Approximate values from a learned model for materials that may not exist (not simulated directly):

We ran ML-HSE06+SOC on the magnesium selenide–Zn0.5625Cd0.4375S0.5625Te0.4375 heterointerface (substrate: Zn0.3125Mg0.6875Se(001)) (remark: this method failed a lab check) and found that its conduction-band edge of the second layer above that of the first layer is -0.61 eV.
When the Na–Np antisite pair in NaNp5S8 [I-4, No. 82] (charge: 0) is calculated with ML-r²SCAN+rVV10, the formation energy of a close antisite pair is 0.75 eV.
We ran ML-r²SCAN with HSE06 band edges on an AuPb2 contact on gallium arsenide (001) (remark: this method failed a lab check) and found that its Schottky barrier height for electrons is 0.84 eV.
We ran ML-r²SCAN+rVV10 with HSE06 band edges on α-CaF2(111)/2H delafossite silver aluminate (11-20), lattice match 2 and found that its valence-band edge of the film above that of the substrate is -3.95 eV.
We ran ML-r2SCAN on GaIr2Pt2Si [Pm, No. 6] and found that its ΔH_f is -0.54 eV atom⁻¹.
When Ca in an interstitial position (Ca(i)) in bixbyite Lu2O3 is calculated with an ML model of the study of a defect (r²SCAN, against HSE06's band edges) (remark: further charges may be stable), the defect formation energy for a midgap Fermi level, minimized over the allowed atomic chemical potentials is 0.41 eV.
When SrSn0.25Ti0.75O3/CaSnO3 on BaSnO3(001) is calculated with an ML model of a dielectric-dependent hybrid+SOC (remark: this method failed a lab check), the valence-band edge of the first layer above that of the second layer is 0.79 eV.
When amorphous Sb9Ge4Te71Se16 is calculated with ML-r²SCAN+D3 (remark: a learned potential made the glass), the formation energy is 0.05 eV atom⁻¹.
When AlCuLa [Imma, No. 74] is calculated with ML-r2SCAN, the incompressibility is 71 GPa.
When monolayer ZrS2 on 1T-TaS2 is calculated with ML-r²SCAN+rVV10, the work of adhesion W_adh for rigid separation is 0.25 J m⁻².
When Be in an interstitial position (Be(i)) in C6Si7 [P2221, No. 17] is calculated with an ML model of the study of a defect (r²SCAN, against HSE06's band edges) (remark: further charges may be stable), the defect formation energy for a midgap Fermi level, minimized over the allowed atomic chemical potentials is 2.12 eV.
When melt-quenched amorphous Hf13.5Al12.8Ti9.2O64.5 is calculated with ML-r²SCAN+rVV10 (remark: a learned potential made the glass), the density (d) is 6.14 g/cm3.
When Ga2SnO4 [R3m] is calculated with ML-r2SCAN (remark: without LO-TO splitting), the highest optical phonon frequency at Γ is 772 cm^-1.
When Au2BaLi5PS5Si [C2221, No. 20] is calculated with ML-r2SCAN, the m_e* is 0.49 m_e.
When CaAs3C2Sb2 [C2/m] is calculated with ML-r2SCAN, the modulus of rigidity (G) is 14.9 GPa.
When CPV3 [Cmcm, No. 63] is calculated with ML-PBEsol, the bulk resistivity at room temperature is 50 μΩ-cm.
We ran ML-r2SCAN on a Mo3Os contact on 6H-SiC(0001) and found that its specific interfacial energy is 1.83 J m⁻².
We ran ML-r²SCAN with HSE06 band edges on Co on Ga's site in Ca3Ga2P4 [C2/c] (remark: further charges may be stable) and found that its trap level E_t − E_v (0/−) is 0.22 eV.
We ran ML-r²SCAN+rVV10 on melt-quenched amorphous platinum-selenium-sulfur (43 at.% Pt, 13 at.% Se and 44 at.% S) (remark: a learned potential made the glass) and found that its density (d) is 8.17 g/cm3.
We ran ML-r2SCAN on Au2InLa4Nb5Ta7 [R-3m, No. 166] and found that its ω_p is 2.84 eV.
We ran ML-HSE06 on C4H12AuNi [P21/c, No. 14] and found that its estimated electronic band gap is 3.60 eV.
When a (10-10)-oriented surface of MgRh2Zr [P63/mmc, No. 194] is calculated with ML-r2SCAN, the E_surf is 1.58 J m⁻².
We ran ML-r²SCAN with hybrid band edges on amorphous B0.7Sr0.3O1.35 on monolayer WSe2 (remark: a learned potential made the glass; this method failed a lab check) and found that its conduction band offset (insulator relative to the semiconductor) is 2.69 eV.
We ran ML-r2SCAN on amorphous iron-tantalum-boron (68 at.% Fe, 12 at.% Ta and 20 at.% B) (remark: a learned potential made the glass) and found that its density (d) is 9.16 g/cm3.